Surrogate-model predictions

Compound & Method & Remark & W_sep [J/m^2] \\
\hline
film of thorium silicate (100) on silver thiophosphate (100) & surrogate r²SCAN+rVV10 & - & 0.78 \\
film of gallium arsenide (110) on Sr2ZnN2 (001) & surrogate r²SCAN+rVV10 & - & 0.55 \\
film of molybdenum disilicide (110) on silver tetrafluoroaurate (112) & surrogate r²SCAN+rVV10 & this method failed a lab check: work of separation & 2.37 \\
film of ZrMo2 (111) on Ti2AlN (0001) & surrogate r²SCAN+rVV10 & - & 5.14 \\
film of Ca2AsI (10-11) on aluminum arsenide (110) & surrogate r²SCAN+rVV10 & - & 0.48 \\
film of Ta2Ni (211) on lead selenide (100) & surrogate r²SCAN+rVV10 & this method failed a lab check: work of separation & 2.4 \\
interface between tin (100) and nickel disilicide (110) (fluorite type) & surrogate r²SCAN+rVV10 & this method has passed no lab check, and failed one on pairs that react & 1.29 \\
Fm-3m ZrO2(110) on P-3m1 Rb2PtC2(11-20) & surrogate r²SCAN+rVV10 & - & 0.95 \\
Zr(0001) on N-ended TaN(11−21) (ε-TaN structure) & surrogate r²SCAN+rVV10 & this method has passed no lab check, and failed one on pairs that react & 4.46 \\
film of hafnium diboride (10-11) on rhombohedral copper aluminum oxide (01-12) & surrogate r²SCAN+rVV10 & this method failed a lab check: work of separation & 1.54 \\
film of hafnium disilicide (010) on tetragonal hafnium oxide (100) & surrogate r²SCAN+rVV10 & this method failed a lab check: work of separation & 1.91 \\
Fm-3m Ac(110) on Im-3m Mo(100) & surrogate r²SCAN+rVV10 & - & 2.52 \\